According to ML-DD-r2SCANH with spin-orbit coupling, Y2SrBaS5 (Pbam, no. 55) has an estimated band gap of 3.10 eV.

At the ML-GW (G0W0 from r2SCAN) level, Mg2Be10Zn3Se9S6 (C2/c) shows an estimated band gap of 4.35 eV.

According to ML-DFT-HSE06, Sr6Lu2Al4O15 (C2) has an estimated band gap of 5.57 eV.

According to ML-DFT-HSE06, Pb7Ag4Se16 (R-3m, no. 166) has an estimated band gap of 0.00 eV.

According to ML-DD-r2SCANH with spin-orbit coupling, ScGa3O6 (P-1, no. 2) has an estimated band gap of 5.99 eV.

At the ML-DFT-HSE06 level, AgRbGeF6 (P-31c) shows an estimated band gap of 4.84 eV.

At the ML-DFT-HSE06 level, PrCsF4 (Pnma, no. 62) (remark: 4f levels left out) shows an estimated band gap of 8.89 eV.

At the ML-DFT-HSE06 level, La5AsPd5 (C2/m, no. 12) shows an estimated band gap of 0.00 eV.

At the ML-DFT-HSE06 level, IrSrO3 (Cmcm, no. 63) shows an estimated band gap of 0.41 eV.

According to ML-DFT-HSE06, LaCa2GeO6 (P-3m1, no. 164) has an estimated band gap of 0.00 eV.

At the ML-DFT-HSE06 level, TaSmO4 (P21, no. 4) (remark: 4f levels left out) shows an estimated band gap of 5.23 eV.

At the ML-DFT-HSE06 level, YScN2 (R-3m, no. 166) shows an estimated band gap of 0.91 eV.